Rough figures, taken from calculations and perturbed at random

Calculations on the Al_Sn-Al_Sn complex in rutile tin(IV) oxide [P42/mnm, No. 136] with approximate DFT-HSE06 yield a (0/-) acceptor level above the valence band of 0.94 eV.
Calculations on Hf on Al's site next to S on N's site in wurtzite AlN [P63mc] with approximate DFT-HSE06 yield a (+/0) donor level above the valence band of 4.35 eV.
Calculations on the v_O-Sn_Ga complex in monoclinic gallia with approximate DFT-HSE06 (remark: Sn_Ga–v_O(+3) has rearranged away from the named sites) yield a (3+/+) transition level above the valence band of 2.42 eV.
With approximate DFT-HSE06, we obtain for the Sc_Hf-C_O complex in ordered Hf0.5Zr0.5O2 [Pc, No. 7] (atomically ordered alloy) (remark: the host may rearrange around C_O–Sc_Hf(+5); C_O–Sc_Hf(+5) may not be converged; the host may rearrange around C_O–Sc_Hf(+3)) a (5+/3+) transition level above the valence band of 2.62 eV.
With approximate DFT-HSE06, we obtain for the W_In-Li_Zn complex in indium gallium zinc oxide (InGaZnO4) [P2/m, No. 10] (atomically ordered alloy) a (+/0) donor level above the valence band of 3.06 eV.
Calculations on C on B's site next to Si on B's site in h-BN [P63/mmc] with approximate DFT-HSE06 yield a (2+/+) double donor level above the valence band of 2.26 eV.
With approximate DFT-HSE06, we obtain for the Cd_Ga-C_N complex in alpha-gallium mononitride (remark: C_N–Cd_Ga(+4) may not be converged) a (4+/2+) transition level above the valence band of 1.23 eV.
Calculations on the N_O-La_Zr complex in monoclinic zirconium oxide with approximate DFT-HSE06 yield a (+/0) donor level above the valence band of 2.02 eV.
Calculations on the Cl_O-C_O complex in α-aluminium oxide [R-3c, No. 167] with approximate DFT-HSE06 (remark: the host may rearrange around C_O–Cl_O(+3)) yield a (3+/+) transition level above the valence band of 2.18 eV.
With approximate DFT-HSE06, we obtain for the Sr_Hf-Ca_Hf complex in m-hafnium dioxide (remark: the host may rearrange around Ca_Hf–Sr_Hf(0); the host may rearrange around Ca_Hf–Sr_Hf(-1)) a (0/-) acceptor level above the valence band of 0.77 eV.
With approximate DFT-HSE06, we obtain for the v_O-Zr_Y complex in cubic yttrium(III) oxide a (3+/2+) triple donor level above the valence band of 2.91 eV.
Calculations on the C_i-Pt_Si complex in diamond cubic elemental silicon with approximate DFT-HSE06 (remark: Pt_Si–C_i(0) can rearrange into a lower defect; the host may rearrange around Pt_Si–C_i(0); Pt_Si–C_i can rearrange into a lower defect) yield a (+/0) donor level above the valence band of 0.25 eV.
Calculations on the F_i-B_Si complex in 4H-carborundum with approximate DFT-HSE06 (remark: B_Si–F_i can rearrange into a lower defect) yield a (0/2-) transition level above the valence band of 1.83 eV.
With approximate DFT-HSE06, we obtain for N on Se's site next to N on Se's site in 2H-WSe2 [P63/mmc] (remark: N_Se–N_Se(-1) has its parts in two layers; N_Se–N_Se(-2) has its parts in two layers) a (-/2-) double acceptor level above the valence band of 0.19 eV.
Calculations on the v_Si-Sn_Ge complex in zinc-blende Si0.5Ge0.5 (atomically ordered alloy) with approximate DFT-HSE06 yield a (0/-) acceptor level above the valence band of 0.86 eV.
With approximate DFT-HSE06, we obtain for the O_N-C_N complex in β-trisilicon tetranitride a (+/0) donor level above the valence band of 0.97 eV.
Calculations on S on C's site next to interstitial C in C [Fd-3m] with approximate DFT-HSE06 (remark: the host may rearrange around S_C–C_i(0)) yield a (+/0) donor level above the valence band of 1.08 eV.
With approximate DFT-HSE06, we obtain for the v_F-v_Ca complex in fluorite calcium difluoride (remark: the host may rearrange around v_Ca–v_F(+1)) a (+/0) donor level above the valence band of 0.72 eV.
With approximate DFT-HSE06, we obtain for the Ti_Mg-F_O complex in magnesium monoxide (MgO) [Fm-3m, No. 225] a (+/0) donor level above the valence band of 6.14 eV.
With approximate DFT-HSE06, we obtain for the N_O-C_N complex in disilicon dinitride oxide (Si2N2O) [Cmc21, No. 36] a (2+/+) double donor level above the valence band of 0.31 eV.
Calculations on the v_Ge-P_Ge complex in germanium-I with approximate DFT-HSE06 yield a (0/-) acceptor level above the valence band of 0.28 eV.
With approximate DFT-HSE06, we obtain for Al on Ge's site next to Si on Ge's site in α-quartz GeO2 [P3121] a (+/0) donor level above the valence band of 0.63 eV.